LiY(BH4)4 [P-42m] was studied in ML-r²SCAN+rVV10, where its hole mass equals 3.08 m_e.
Within ML-r2SCAN, melt-quenched amorphous TeBiGaOx (Te:Bi:Ga = 69:19:12) (remark: a learned potential made the glass) is found to have a static dielectric constant of 21.0.